Task: estimate the ML-r2SCAN result for K3In2AcO6 in C2/m.
Answer: mean electron effective mass 0.4 m_e

Task: estimate the ML-r2SCAN+U result for Li₁₀Mn₇Cr₃SbO₂₄ in Fmm2.
Answer: mean electron effective mass 3 m_e

Task: estimate the ML-r2SCAN+rVV10 result for GeCl₂ (germanous chloride) in C2/c.
Answer: mean electron effective mass 0.6 m_e

Q: What does ML-r2SCAN+rVV10 give for Sr5As7 in P-1?
A: The mean electron effective mass is 0.6 m_e.

Q: What does ML-r2SCAN+rVV10 give for RbNaCeS3 in P21/m?
A: The mean electron effective mass is 45 m_e.

Q: What does ML-r2SCAN+rVV10 give for KTlCeBr₆ in P4₂nm?
A: The mean electron effective mass is 48 m_e.

Task: estimate the ML-r2SCAN+rVV10 result for Si₁₀H₈O₃ in P-1.
Answer: mean electron effective mass 1.2 m_e

Task: estimate the ML-r2SCAN+U result for Ca₃Co₂Mo₂Br₂O₇ in P-1.
Answer: mean electron effective mass 9 m_e

Task: estimate the ML-r2SCAN+rVV10 result for Sn₁₆Se₇Br₁₆O in P2₁.
Answer: mean electron effective mass 0.8 m_e

Q: What does ML-r2SCAN+rVV10 give for Fr₂BrCl in R-3m?
A: The mean electron effective mass is 0.4 m_e.

Q: What does ML-r2SCAN give for BaMg₂Ti₂O₇ in P4₁?
A: The mean electron effective mass is 3 m_e.

Task: estimate the ML-r2SCAN+U result for Zr19O30 in P1.
Answer: mean electron effective mass 6 m_e

Task: estimate the ML-r2SCAN result for MnMoO4 in P2/c.
Answer: mean electron effective mass 3 m_e

Q: What does ML-r2SCAN give for BaCa₂Sn₃O₉ in C2?
A: The mean electron effective mass is 0.3 m_e.

Task: estimate the ML-r2SCAN result for Na₄CaSi₂Se₆ in C2.
Answer: mean electron effective mass 0.8 m_e

Task: estimate the ML-r2SCAN result for SrGeIrO₆ in P-31c.
Answer: mean electron effective mass 3 m_e

Task: estimate the ML-r2SCAN+rVV10 result for TlAg₂SbCl₆ in R-3.
Answer: mean electron effective mass 0.9 m_e

Q: What does ML-r2SCAN+rVV10 give for Mg₃ZnHg₁₀Se₁₄ in P-1?
A: The mean electron effective mass is 0.07 m_e.

Q: What does ML-r2SCAN give for Hg₃BeS₄ in P4₂/mnm?
A: The mean electron effective mass is 0.12 m_e.

Task: estimate the ML-r2SCAN+rVV10 result for Na₃LaPu₂Se₆ in C2/m.
Answer: mean electron effective mass 20 m_e

Task: estimate the ML-r2SCAN result for SrTiSi₂O₇ in C2.
Answer: mean electron effective mass 16 m_e

Q: What does ML-r2SCAN give for LiAg₂F₆ in Pc?
A: The mean electron effective mass is 7 m_e.

Task: estimate the ML-r2SCAN+U result for Na₂CoTeO₆ in Cc.
Answer: mean electron effective mass 18 m_e

Q: What does ML-r2SCAN+rVV10 give for PbIn₂Cl₈ in C2/m?
A: The mean electron effective mass is 0.8 m_e.

Q: What does ML-r2SCAN give for CaMgSn2S4 in R3m?
A: The mean electron effective mass is 0.4 m_e.

Task: estimate the ML-r2SCAN+rVV10 result for C13F7Cl3O2 in R-3m.
Answer: mean electron effective mass 4 m_e

Task: estimate the ML-r2SCAN result for Ag₃SbTe₃ in Pnma.
Answer: mean electron effective mass 0.4 m_e

Task: estimate the ML-r2SCAN result for SnNSe in P2₁/c.
Answer: mean electron effective mass 0.3 m_e

Task: estimate the ML-r2SCAN+U result for V₄Pd₃PtO₁₆ in C2/c.
Answer: mean electron effective mass 1.9 m_e

Q: What does ML-r2SCAN give for LaCr(AsO₄)₂ in I-4m2?
A: The mean electron effective mass is 4 m_e.

Task: estimate the ML-r2SCAN+rVV10 result for Na₅Lu₂Sc₃Se₁₀ in P-1.
Answer: mean electron effective mass 0.7 m_e

Task: estimate the ML-r2SCAN+rVV10 result for KLuBeSe3 in Cmcm.
Answer: mean electron effective mass 0.6 m_e